Machine-learning estimates, not calculations

compound  symmetry  system  method  result
monoclinic HfO2  -  Ca on the Hf sublattice in the first coordination shell of substitutional Ca on the Hf site  ML-HSE06  E_B (neutral) 0.58 eV
hexagonal La2O3  -  B at a site normally held by La and an extra Li atom between lattice sites side by side  ML-HSE06  energy gain upon B_La(-2) + Li_i(0) → B_La–Li_i(-2) 1.31 eV
ZnTe  F-43m  Be interstitial immediately neighbouring the Ge_Zn substitutional defect  estimated HSE06  energy gain upon Ge_Zn(0) + Be_i(+2) → Ge_Zn–Be_i(+2) 0.48 eV
sapphire (Al2O3)  -  Al monovacancy and the Na_i defect side by side  estimated HSE06  defect-pair binding energy for v_Al(-1) + Na_i(+1) → v_Al–Na_i(0) 2.26 eV
zinc-blende SiGe  -  Be_Ge substitutional defect as a nearest neighbour of the F interstitial, an ordered alloy  estimated HSE06  energy released by the reaction Be_Ge(-2) + F_i(+1) → Be_Ge–F_i(-1) 1.48 eV
2H-MoS2  -  extra, interstitial Na atom beside Se at a S site  estimated HSE06  binding energy (positive if they attract) (Se_S(0) + Na_i(+1) → Se_S–Na_i(+1)) -0.06 eV
silicon  -  Na_i defect as a nearest neighbour of interstitial Cl  surrogate HSE06  binding energy for Cl_i(0) + Na_i(+1) + e⁻ → Cl_i–Na_i(0) 0.6 eV
wurtzite ZnO  P63mc  In_Zn-Y_Zn pair  estimated HSE06  binding energy (positive if they attract) (between neutral defects) -0.46 eV
beta-Ga2O3  C2/m  substitutional Fe on the Ga sublattice next to an extra, interstitial F atom  ML-HSE06  binding energy (positive if they attract) (Fermi level at the host's own trapped hole's level) -0.03 eV
diamond-cubic Ge  Fd-3m  S_Ge-K_i pair  ML-HSE06  binding energy for S_Ge(0) + K_i(+1) + e⁻ → S_Ge–K_i(0) 0.7 eV
hexagonal BN  -  Zr_B substitution beside Na replacing a B atom  ML-predicted HSE06  binding energy (positive if they attract) (Fermi level at mid-gap) 2.55 eV
wurtzite AlN  -  substitutional zinc on the aluminum sublattice paired with a nitrogen interstitial  ML-predicted HSE06  binding energy of the +1 complex 1.41 eV
4H-SiC  -  single As atom replacing C next to substitutional Sn on the C site  ML-estimated HSE06  Fermi-level-dependent binding energy at the valence band's top -0.72 eV
bulk 2H-WS2  -  nearest-neighbour pair of the C-on-W substitution and Hf on the W sublattice  ML-predicted HSE06  binding energy of the pair in charge state -2 0.61 eV
cubic Sc2O3  Ia-3  Si-on-O substitution as a nearest neighbour of the Co_i defect  ML-HSE06  binding energy (attraction positive) for Si_O(+6) + Co_i(+2) → Si_O–Co_i(+8) -2.16 eV
hafnon (HfSiO4)  -  zinc replacing a silicon atom next to a manganese atom at an interstitial site  ML-estimated HSE06  complex binding energy with E_F at the conduction band's bottom -0.61 eV
InGaZnO4  P2/m  Be at an In site next to Sn at an In site, an ordered alloy  estimated HSE06  fixed-charge binding energy (q = +1) 0.05 eV
diamond (C)  -  Ga on C's site next to interstitial Na  surrogate HSE06  binding energy (positive if they attract) (Ga_C(-1) + Na_i(+1) → Ga_C–Na_i(0)) 1.36 eV
cubic In2O3  -  1NN complex of P substituting for In with Ca occupying one In site  estimated HSE06  binding energy of the +1 complex 1.19 eV
cubic BAs  F-43m  F_i interstitial beside titanium in place of one boron atom  ML-HSE06  pair binding energy (Ti_B(+1) + F_i(-1) → Ti_B–F_i(0)) 1.16 eV
monoclinic ZrO2  -  Mo_Zr substitutional defect directly beside a single K interstitial  estimated HSE06  energy lowering upon pairing, Mo_Zr(0) + K_i(+1) → Mo_Zr–K_i(+1) 0.18 eV
rutile GeO2  -  Fe on Ge's site next to interstitial H  ML-HSE06  association energy for Fe_Ge(-1) + H_i(+1) → Fe_Ge–H_i(0) 0.64 eV
tetragonal SrTiO3  -  substitutional Li on the Ti site as a nearest neighbour of the Si_Sr substitutional defect  ML-estimated HSE06  energy lowering upon pairing, Li_Ti(-3) + Si_Sr(0) → Li_Ti–Si_Sr(-3) 0.26 eV
α-quartz SiO2  -  Zn_Si-N_i complex  ML-predicted HSE06  binding energy (positive if they attract) (Zn_Si(-2) + N_i(-1) → Zn_Si–N_i(-3)) -1.53 eV